Crystal; Symmetry; Method; Result
Sr2Ni3AlP4; P-4m2; ML-DFT-r2SCAN; intraband plasma frequency 3.21 eV
Mg3ZrTi2Pt4; P4/mbm, #127; ML-DFT-r2SCAN; intraband plasma frequency 2.96 eV
HfFeTeP; P4/nmm, #129; ML-DFT-r2SCAN; intraband plasma frequency 2.43 eV
Zr5Ga2Mo3Pt; R-3m; ML-DFT-r2SCAN; intraband plasma frequency 2.88 eV
Sc5TiPt15W3; P-62m, #189; ML-DFT-r2SCAN; intraband plasma frequency 2.53 eV
Sr2Bi2Al; Fdd2; ML-DFT-r2SCAN; intraband plasma frequency 2.08 eV
Zr2IrPt; Amm2, #38; ML-DFT-r2SCAN; intraband plasma frequency 4.33 eV
Pd2Cu4Au5; P-1, #2; ML-DFT-r2SCAN; intraband plasma frequency 6.19 eV
ScZn2Ga; P4/mmm, #123; ML-DFT-r2SCAN; intraband plasma frequency 6.03 eV
Al3C; P3; ML-DFT-r2SCAN; intraband plasma frequency 4.73 eV
ZrPdSn; P-1, #2; ML-r²SCAN, from the Fermi surface; average Drude plasma frequency 1.67 eV
La6CoPt2; P21/c; ML-DFT-r2SCAN; intraband plasma frequency 1.86 eV